Surrogate-model predictions for known or invented materials.

Within ML-DFT (r2SCAN), Ti2VGa2 (I4_1/amd) is found to have a plasma frequency of 1.8 eV. Within ML-r2SCAN+rVV10, K2Lu2Sb2S (I4/mmm) is found to have a plasma frequency of 1.4 eV. Within ML-DFT (r2SCAN), Mg2PdZn5 (I4/mmm) is found to have a plasma frequency of 7.6 eV. Within ML-DFT (r2SCAN), Sc2Nb10Co3Ru9 (I-4m2) is found to have a plasma frequency of 2.6 eV. Hf2TiSi3As6P18 (P-3m1) was studied in ML-DFT (r2SCAN), where its plasma frequency equals 1.2 eV. Within ML-DFT (r2SCAN), La2NiGe3 (Pmm2) is found to have a plasma frequency of 2.8 eV. Cu54Au11 (P-6) was studied in ML-r2SCAN, from the Fermi surface, where its mean plasma frequency equals 6.4 eV. Sc5Ni2Mn5 (C2/m) was studied in ML-DFT (r2SCAN), where its plasma frequency equals 2.0 eV. Within ML-DFT (r2SCAN), MgVRh2 (C2/m) is found to have a plasma frequency of 3.1 eV. ZrGa2 (I4/mmm) was studied in ML-r2SCAN, from the Fermi surface, where its mean plasma frequency equals 5.1 eV. Within ML-DFT (r2SCAN), Ba3La12Ge4Pt6Pb3 (Cc) is found to have a plasma frequency of 0.9 eV. Within ML-DFT (r2SCAN), Sc6VCo5 (Cmmm) is found to have a plasma frequency of 2.7 eV. Gd2AuSb4 (Fd-3m) was studied in ML-r2SCAN+rVV10, where its plasma frequency equals 3.7 eV. Within ML-DFT (r2SCAN), Ba7Au3 (P6_3mc) is found to have a plasma frequency of 1.4 eV. Within ML-DFT (r2SCAN), CoNi2InB (P4/mmm) is found to have a plasma frequency of 3.4 eV. Within ML-DFT (r2SCAN), Ca2Au4Ga5 (Fmmm) is found to have a plasma frequency of 4.6 eV.